Neural-network predictions (not first-principles results):

compound, symmetry, system, theory, remark, result
tetragonal CaZrN₂, "P4/nmm, No. 129", Zr monovacancy (V_Zr), ML-r2SCAN with HSE06 band edges, further charges may be stable, (0/+1) charge transition level above the VBM 0.98 eV
Zr3Sn on amorphous HfO2, -, -, ML-r2SCAN meta-GGA, a learned potential made the glass, rigid work of separation 2.67 J/m^2
c-BN(110) contacted by hexagonal TaB₂(0001), -, -, ML-r2SCAN+rVV10 with HSE06 band edges, this method failed a lab check, barrier height ΦBn 3.12 eV
triclinic MgHg₃As₁₆, "P1, No. 1", "As monovacancy (V_As), in the growth that favours it most", ML-r2SCAN with HSE06 band edges, further charges may be stable, defect formation energy at mid-gap 1.15 eV
tetragonal InBN₂, "I4̄2d, No. 122", B monovacancy (V_B), ML-r2SCAN with HSE06 band edges, further charges may be stable, (0/+1) charge transition level above the VBM 1.61 eV
Gd3Lu5O12, P-1, (011) surface, ML-r2SCAN+rVV10, -, surface energy σ 1.37 J/m^2
triclinic AgMn₂(PO₄)₃, "P1̄, No. 2", -, ML-r2SCAN+U, without LO-TO splitting, highest phonon wavenumber at q = 0 (without LO–TO splitting) 1210 cm⁻¹
Lu on amorphous HfO2, -, -, ML-r2SCAN meta-GGA, a learned potential made the glass, rigid work of separation 4.46 J/m^2
Ba4Sn3O10, I4/mmm, Cd on O's site, ML-HSE06 hybrid DFT, further charges may be stable, acceptor ionization energy (−1/0) 3.19 eV
a-Si₀.₈Hf₀.₂O₀.₈₂N₀.₇₉, -, -, ML-r2SCAN+rVV10, a learned potential made the glass, mass density (ρ) 4.20 g cm⁻³
monoclinic LiTi₂VSiO₇, "C2/m, No. 12", -, ML-r2SCAN+U, -, modulus of rigidity 73 GPa
"In₀.₇₅Al₀.₂₅As₀.₇₅Sb₀.₂₅/GaSb heterojunction, (001) orientation, at the in-plane lattice constant of InAs", -, -, ML-HSE06 with spin–orbit coupling, this method failed a lab check, conduction-band offset (second layer minus the first layer) 0.55 eV
cubic Ag₃AuSe₂, "I4₁32, No. 214", Br-on-Se substitution (Br_Se), ML-DD-RSH-CAM, further charges may be stable, (0/+1) charge transition level above the VBM 0.94 eV
CuIn3Se5, P1, at 300 K, ML-r2SCAN+rVV10, -, isotopically pure lattice thermal conductivity 3.3 W m-1 K-1
CuPd(110) on Al2O3(11−20) (corundum structure), -, -, ML-r2SCAN+rVV10 with HSE06 band edges, -, barrier height ΦBn 3.63 eV
tetragonal Ti₉MgIn₂, "P4/mmm, No. 123", -, ML-r2SCAN meta-GGA, -, plasma frequency ωp 2.06 eV